Machine-learning estimates, not calculations

Formula  Case  Method  Result
cubic ZnSe  one P atom in place of a host Se atom directly beside As occupying one Se site  ML-predicted HSE06  energy lowering upon pairing, As_Se(0) + P_Se(+1) → As_Se–P_Se(+1) 0.85 eV
4H-SiC  extra Cl atom between lattice sites in the first coordination shell of a single Se atom replacing Si  ML-estimated HSE06  binding energy of the +1 complex 1.34 eV
m-HfO2  Fe on the Hf sublattice and one In atom in place of a host Hf atom on neighbouring sites  ML-HSE06  binding energy (positive if they attract) (Fermi level at mid-gap) -0.15 eV
beta-Si3N4  Nb_Si-P_Si complex  ML-HSE06  binding energy (positive if they attract) (Nb_Si(+1) + P_Si(+1) → Nb_Si–P_Si(+2)) -0.38 eV